A fitted model's guesses for real and hypothetical materials.

ML-r2SCAN gives Be6Mg7F26 [Immm] an electron effective mass along c of 0.61 m_e.
ML-r2SCAN+rVV10 gives rhombohedral AlSiTe [No. 166] an electron effective mass along c of 0.82 m_e.
ML-r2SCAN predicts that orthorhombic Rb₃AuSn₄ intermetallic [No. 59] has an electron effective mass along c of 0.31 m_e.
ML-r2SCAN gives Rb2Sb4S7 [P21/c] an electron effective mass along c of 0.71 m_e.
ML-r2SCAN predicts that trigonal PdKIO₆ [No. 149] has an electron effective mass along c of 9.9 m_e.
ML-r2SCAN predicts that rhombohedral LaCa₂SbO₆ [No. 146] has an electron effective mass along c of 0.61 m_e.
ML-r2SCAN gives orthorhombic NaLaOTe [No. 54] an electron effective mass along c of 1.36 m_e.
ML-r2SCAN gives tetragonal calcium silver indium fluoride (CaAgInF₆) [No. 102] an electron effective mass along c of 0.59 m_e.
ML-r2SCAN predicts that orthorhombic SnO₅Se [No. 62] has an electron effective mass along c of 0.46 m_e.
ML-r2SCAN predicts that monoclinic lithium strontium palladium fluoride (LiSrPdF₆) [No. 5] has an electron effective mass along c of 10.6 m_e.
ML-r2SCAN predicts that trigonal calcium zinc oxide (CaZn₄O₅) [No. 156] has an electron effective mass along c of 0.31 m_e.
ML-r2SCAN gives orthorhombic strontium scandium sulfide (SrSc₂S₄) [No. 63] an electron effective mass along c of 1.22 m_e.